Values estimated by a neural network for known or invented materials.

[ML-r2SCAN shifted to the HSE06 gap] KY(SeO₃)Cl₂ in P1̄: ideal solar cell efficiency for a 0.5 μm thick absorber with direct absorption only = 0.0 %
[ML-r2SCAN+rVV10 shifted to the HSE06 gap] Cs2BaEuSb2 in P-4m2: ideal solar cell efficiency for a 0.5 μm thick absorber with direct absorption only = 23.7 %
[ML-r2SCAN+rVV10 shifted to the HSE06 gap] Sr₂MgSbAs in Cmc2₁: ideal solar cell efficiency for a 0.5 μm thick absorber with direct absorption only = 21.4 %
[ML-r2SCAN shifted to the HSE06 gap] PbMo₆O₁₂ in R3̄: ideal solar cell efficiency for a 0.5 μm thick absorber with direct absorption only = 26.5 %
[ML-r2SCAN shifted to the HSE06 gap] Rb8TeSe6 in Pmn21: ideal solar cell efficiency for a 0.5 μm thick absorber with direct absorption only = 15.2 %
[ML-r2SCAN+rVV10 shifted to the HSE06 gap] C₁₂H₁₇AuS in P1: ideal solar cell efficiency for a 0.5 μm thick absorber with direct absorption only = 0.0 %
[ML-r2SCAN+U shifted to the HSE06 gap] SrCr₃Hf₄O₁₂ in Im3̄: ideal solar cell efficiency for a 0.5 μm thick absorber with direct absorption only = 0.6 %
[ML-r2SCAN shifted to the HSE06 gap] KAcTe₂ in R3̄m: ideal solar cell efficiency for a 0.5 μm thick absorber with direct absorption only = 3.3 %